Surrogate-model predictions

[estimated r²SCAN+rVV10] PtGe (101) on TbMg (110): work of separation = 3 J/m²
[estimated r²SCAN+rVV10] CoAl (110) on Hf₅Ge₃ (10-10): work of separation = 4.07 J/m²